Predictions of a model fitted to DFT for possibly hypothetical materials (not calculations):

Q: What does ML-r²SCAN give for orthorhombic SrSPtZn2 [Imm2, orthorhombic]?
A: The ħω_p is 4.15 eV.

Task: estimate the ML-r2SCAN+U+rVV10 result for the (001) surface of Cr3(PO4)2 [P21/c].
Answer: E_surf 0.78 J/m2

Task: estimate the ML-r2SCAN+rVV10 result for Cr(110) on GeO2(0001) (quartz structure) (remark: this method failed a lab check).
Answer: interfacial work of separation 1.75 J/m2

Q: What does ML-r²SCAN give for hexagonal MoCd3N4 [P-6m2, hexagonal]?
A: The r2SCAN electronic dielectric constant is 8.9.